Surrogate-model predictions

Crystal; Functional; Remark; Interface separation energy [J/m²]
fcc Au(110)/orthorhombic Mo2C(010) junction; ML-r2SCAN+rVV10; -; 3.19
tetragonal BaHI(001)/hexagonal MoS2(0001) junction; ML-r2SCAN+rVV10; -; 0.19
rhombohedral Y2C(0001)/rhombohedral KYS2(10-11) junction; ML-r2SCAN+rVV10; this method failed a lab check: work of separation; 0.94
orthorhombic CrB(111)/InSe(0001) (P6_3/mmc) junction; ML-r2SCAN+rVV10; this method failed a lab check: work of separation; 0.64